## K4Ti8TlGa3O24 (R3)
ML-r2SCAN meta-GGA results
r2SCAN-calculated ε_inf: 4.24

## Dy2TeS2 (Immm)
ML-HSEsol results
static dielectric constant κ: 13.4

## Ba24B9Sb4Pt3 (P4/mmm)
ML-r2SCAN meta-GGA results
formation enthalpy: -0.54 eV/atom

## niobium dioxide fluoride (NbO2F) (Ima2), O vacancy (V_O) diffusion, ion charge: 2, path: the easiest
ML-HSE06 on a learned potential's paths results
migration energy barrier: 0.70 eV

## a-HfO2 with a largely disordered CaMo metal gate
ML-r2SCAN meta-GGA results
remark: a learned potential made the glass; this method failed a lab check
effective work function (EWF): 3.33 eV

## HgMg2Te3 (C2221)
an ML model of an optimally tuned hybrid with spin-orbit coupling results
estimated energy gap: 2.26 eV

## Hf2PdAg3 (P4mm)
ML-r2SCAN meta-GGA results
plasma frequency ωp: 3.24 eV

## CuTe on GaN(10-10)
ML-r2SCAN meta-GGA results
specific interfacial energy: 1.57 J/m^2

## (11-26)-oriented Ca2BiSbO6 surface (R3)
ML-r2SCAN meta-GGA results
specific surface energy: 1.01 J/m^2

## Sr2AgBiO6 (P21/c), Sr interstitial migration, ion charge: 3, path: the easiest
ML-r²SCAN on a learned potential's paths results
migration energy barrier: 0.52 eV

## CsK2Sb (Fm-3m), La on K's site
ML-r²SCAN+rVV10 with HSE06 band edges results
remark: further charges may be stable
(+1/0) donor level above the valence band: 1.67 eV

## Gd3Y6TaNb2O21 (P-1)
ML-r2SCAN meta-GGA results
CBM effective mass: 5.4 m₀